Note: every value here is a machine-learned estimate of the named method's result; none was calculated or measured. Some random noise has been added.

Evaluating the segregation energy (final minus initial energy as the dopant leaves the semiconductor interior for the best interface site) for the Nb_i defect sitting between the PdSi (MnP type) film and the Si(110) surface (remark: an idealized interface) with ML-estimated r2SCAN gives about -1.7 eV.
Applied to B substituting for Si at the Si(001) face beneath a layer of amorphous Hf2La2O7 (remark: an idealized interface; a learned potential made the glass), ML-estimated r2SCAN gives the interface segregation energy (referenced to the dopant inside the semiconductor, negative if the best interface site attracts it) as -1.07 eV.
We report the ML-estimated r2SCAN segregation energy (negative when the best interface site is more stable than a site inside the semiconductor) for N on the Si sublattice at the buried interface of HfH2 (relaxed from COD 2310961)-covered Si(001) (remark: an idealized interface) as about -2.75 eV.
System: interstitial H at an interface site in the Rh2Si/Si(110) stack (remark: an idealized interface); functional: ML-estimated r2SCAN; segregation energy (minimum dopant energy over interface sites minus its energy within the semiconductor): -1.2 eV.
Within ML-estimated r2SCAN, the segregation energy (dopant energy at the best interface site minus that inside the semiconductor) for an interface between amorphous Al0.6Hf0.4O1.7 and SiGe(001) containing an extra O atom between lattice sites (remark: an idealized interface; a learned potential made the glass) comes to -0.2 eV.
According to ML-estimated r2SCAN, the interface segregation energy (referenced to the dopant inside the semiconductor, negative if the best interface site attracts it) for the Ag_i defect at the interface that Si(111) forms with V4As3 (remark: an idealized interface) equals -0.62 eV.
For the segregation energy (final minus initial energy as the dopant leaves the semiconductor interior for the best interface site) of one Na atom in an interstitial position at the Si(001) face beneath a layer of alpha-FeSi2 (remark: an idealized interface), ML-estimated r2SCAN yields -2.5 eV.
Here the segregation energy (minimum dopant energy over interface sites minus its energy within the semiconductor) for the As-on-Si substitution at the junction of LaC2 (relaxed from COD 4124622) and Si(001) (remark: an idealized interface) is given by ML-estimated r2SCAN as about -1.3 eV.
With exchange and correlation described by ML-estimated r2SCAN, the solute segregation energy (energy with the dopant at its preferred interface site less that with it in the semiconductor) for B at an interstitial site at the interface that Si(001) forms with Ni3Sn4 (remark: an idealized interface) is -2.64 eV.
The interface segregation energy (referenced to the dopant inside the semiconductor, negative if the best interface site attracts it) that ML-estimated r2SCAN assigns to interstitial Zn at the junction of La (fcc) and Si(110) (remark: an idealized interface) is -1.9 eV.
If ML-estimated r2SCAN is used for the Hf interstitial at the interface that Si(110) forms with Nb (remark: an idealized interface), the resulting interfacial dopant segregation energy is -2.86 eV.
In the case of one W atom in an interstitial position at the interface that Si(111) forms with Lu3Si5 (remark: an idealized interface), the best-site segregation energy (interface minus semiconductor interior) from ML-estimated r2SCAN is about -1.86 eV.
The entry for substitutional Mg on the Si site at the interface of Si(111) with an overlayer of ZrGe (remark: an idealized interface) records the ML-estimated r2SCAN best-site segregation energy as -3.10 eV.
